Estimates, from a fitted model

Columns: ML-estimated bandgap [eV]; ML-estimated thermal conductivity [W/(cm K)]; ML-estimated Debye temperature θ_D [K]
Sr0.7Ca0.3Ga2Se4, 2.8, 0.0095, 222
KAgSnSe3, 1.6, 0.00437, 155
K0.94Tl0.06H3Se2O6, 4.6, 0.0123, 253
NaAs(PS3)2, 2.5, 0.0123, 216
SrTb2Cl2O7, 5.6, 0.0174, 305
Sr3Nd2S3O15, 6.8, 0.0177, 385
MnBi2S0.06Se3.94, 0.37, 0.0094, 164
KGeSb, 0.67, 0.0196, 218